Estimates for ideal, clean interfaces

{"formula": "SnTe(110) grown on RuSb2(110)", "xc": "ML-r²SCAN+rVV10", "work of separation per unit area [J/m^2]": 0.72}
{"formula": "PdGe(101) grown on Ir3Ge7(100)", "xc": "ML-r²SCAN+rVV10", "work of separation per unit area [J/m^2]": 1.92}
{"formula": "Pt3Si(11-1) grown on TaS2(0001)", "xc": "ML-r²SCAN+rVV10", "work of separation per unit area [J/m^2]": 1.74}
{"formula": "CaTi2O4(001) grown on RhSi(100)", "xc": "ML-r²SCAN+rVV10", "work of separation per unit area [J/m^2]": 1.83}